Estimates for ideal, clean interfaces

cubic PdCu₃(100) grown on defect chalcopyrite ZnAl₂Te₄(100) was studied in ML-r2SCAN+rVV10 (remark: this method failed a lab check: work of separation), where its work of separation equals 1.11 J/m².
face-centered cubic Pd(110) grown on cubic AuZn(111) was studied in ML-r2SCAN+rVV10, where its work of separation equals 3.94 J/m².
Within ML-r2SCAN+rVV10, B2 NdZn(100) grown on GdFeO3-type SrRuO₃(010) is found to have a work of separation of 4.83 J/m².
Within ML-r2SCAN+rVV10, P63/mmc BN(0001) on Fddd Sc2S3(001) is found to have a work of separation of 0.33 J/m².
Within ML-r2SCAN+rVV10, orthorhombic Cu₂SnTe₃(010) grown on orthorhombic CaAg(010) is found to have a work of separation of 1.49 J/m².
Within ML-r2SCAN+rVV10, I41md TaP(101) on Fm-3m K2PtCl6(111) (remark: this method failed a lab check: work of separation) is found to have a work of separation of 1.02 J/m².
orthorhombic Ca₃VN₃(010) grown on rhombohedral Ba₃As₂O₈(0001) was studied in ML-r2SCAN+rVV10, where its work of separation equals 0.79 J/m².
orthorhombic TiGe₂(111) grown on anti-ThCr2Si2-type Gd₂BiO₂(103) was studied in ML-r2SCAN+rVV10, where its work of separation equals 1.02 J/m².
cubic Si(110) grown on cubic KNiF₃(100) was studied in ML-r2SCAN+rVV10, where its work of separation equals 0.61 J/m².
cubic ScPt(111) grown on rhombohedral Ti₅Al₂C₃(0001) was studied in ML-r2SCAN+rVV10, where its work of separation equals 3.63 J/m².
Within ML-r2SCAN+rVV10, hexagonal Cd(10-11) grown on tetragonal Sr₄As₂O(101) (remark: this method failed a lab check: work of separation) is found to have a work of separation of 1.07 J/m².
anti-ThCr2Si2-type La₂BiO₂(101) grown on cubic Ge(110) was studied in ML-r2SCAN+rVV10 (remark: this method failed a lab check: work of separation), where its work of separation equals 1.29 J/m².
cubic ZrIr₃(100) grown on orthorhombic FeAl₃Si₂(001) was studied in ML-r2SCAN+rVV10, where its work of separation equals 5.5 J/m².
tetragonal TiAl₃(001) grown on cubic ScAuSn(110) was studied in ML-r2SCAN+rVV10 (remark: this method failed a lab check: work of separation), where its work of separation equals 2.59 J/m².
Within ML-r2SCAN+rVV10, Ta(110) on Y2O3(110) (bixbyite structure) (remark: this method failed a lab check: a work of adhesion's change between two substrates) is found to have a work of separation of 1.82 J/m².
monoclinic CuAl(11-2) grown on orthorhombic BaAu₂P₄(001) was studied in ML-r2SCAN+rVV10 (remark: this method failed a lab check: work of separation), where its work of separation equals 2.01 J/m².
Within ML-r2SCAN+rVV10, Cmce CoGe2(111) on Pnma Ni2Si(001) is found to have a work of separation of 2.88 J/m².
Fm-3m Rh(100) on I4/mmm PbF4(001) was studied in ML-r2SCAN+rVV10 (remark: this method failed a lab check: work of separation), where its work of separation equals 2.11 J/m².
Pnma PdSi(011) on P21/c Pd7Se2(001) was studied in ML-r2SCAN+rVV10, where its work of separation equals 3.08 J/m².
Within ML-r2SCAN+rVV10, hexagonal NbSe₂(0001) grown on cubic Laves phase PrMg₂(111) is found to have a work of separation of 2.2 J/m².
Within ML-r2SCAN+rVV10, Pm-3m Ni3Si(100) on P2/c ScTaO4(010) (remark: this method failed a lab check: work of separation) is found to have a work of separation of 1.63 J/m².
Within ML-r2SCAN+rVV10, Pnma GeSe(100) on C2/c CaGa4O7(20-1) is found to have a work of separation of 0.97 J/m².
Within ML-r2SCAN+rVV10, Pnma YCrO3(100) on Pm-3m CsAu(110) is found to have a work of separation of 0.92 J/m².
Within ML-r2SCAN+rVV10, MgCu2-type NdPt₂(110) grown on bixbyite Gd₂O₃(110) (remark: this method failed a lab check: work of separation) is found to have a work of separation of 1.95 J/m².
P42/nmc ZrO2(101) on Cmcm InI(001) was studied in ML-r2SCAN+rVV10, where its work of separation equals 0.5 J/m².
TiSi₂(010) [Cmcm] grown on hexagonal NbAu₂(11-20) was studied in ML-r2SCAN+rVV10, where its work of separation equals 3.68 J/m².
Fm-3m Ca(100) on P63/mcm Hf5Ge3(10-10) was studied in ML-r2SCAN+rVV10, where its work of separation equals 1.88 J/m².
rutile-type IrO₂(110) grown on orthorhombic AuSn₄(010) was studied in ML-r2SCAN+rVV10, where its work of separation equals 2.07 J/m².
orthorhombic CoGe₂(110) grown on cubic BP(110) was studied in ML-r2SCAN+rVV10 (remark: this method failed a lab check: work of separation), where its work of separation equals 2.03 J/m².
Within ML-r2SCAN+rVV10, face-centered cubic Al(111) grown on pyroxene-type BiGaO₃(100) (remark: this method failed a lab check: work of separation) is found to have a work of separation of 1.95 J/m².
Fm-3m LiCl(100) on I4/mmm SnF4(001) was studied in ML-r2SCAN+rVV10, where its work of separation equals 0.15 J/m².
fcc Cu(100) grown on cubic ScAl₃(110) was studied in ML-r2SCAN+rVV10, where its work of separation equals 2.82 J/m².